Compound & Theory & Remark & Unrelaxed interfacial separation energy per unit area [J/m^2] \\
\hline
crystalline In$_3$NbC$_4$ deposited on a-Al$_2$O$_3$ & ML-r²SCAN & a learned potential made the glass & 1.13 \\
Al$_3$W deposited on a-HfO$_2$ & ML-r²SCAN & a learned potential made the glass & 1.91 \\
Zr$_3$Ti deposited on a-HfO$_2$ & ML-r²SCAN & a learned potential made the glass & 3.86 \\
V$_3$Ta deposited on a-HfO$_2$, with 4.5 O/nm² at the interface & ML-r²SCAN & a learned potential made the glass & 3.43 \\
TiBa deposited on a-SiO$_2$ & ML-r²SCAN & a learned potential made the glass & 2.69 \\
InZn deposited on a-HfO$_2$ & ML-r²SCAN & a learned potential made the glass & 0.60 \\
Hf$_3$Y deposited on a-Al$_2$O$_3$ & ML-r²SCAN & a learned potential made the glass & 3.69 \\
Ni3Sb on amorphous Al2O3 & ML-r²SCAN & a learned potential made the glass & 0.39 \\
Co$_3$Hf deposited on a-SiO$_2$ & ML-r²SCAN & a learned potential made the glass & 1.82 \\
largely disordered AgAl deposited on a-HfO$_2$, with 4.5 O/nm² at the interface & ML-r²SCAN & a learned potential made the glass & 3.74 \\
largely disordered CdTc deposited on a-HfO$_2$ & ML-r²SCAN & a learned potential made the glass & 1.16 \\
GaNi deposited on a-HfO$_2$, with 7 O/nm² at the interface & ML-r²SCAN & a learned potential made the glass & 3.08 \\
NbW deposited on a-HfSiO$_4$ & ML-r²SCAN & a learned potential made the glass & 2.02 \\
Co3Mg on amorphous ZrO2 & ML-r²SCAN & a learned potential made the glass & 2.16 \\
largely disordered Pb$_3$Al deposited on a-ZrO$_2$, with 4.5 O/nm² at the interface & ML-r²SCAN & a learned potential made the glass & 3.33 \\
SbTa deposited on a-HfO$_2$ & ML-r²SCAN & a learned potential made the glass & 0.36 \\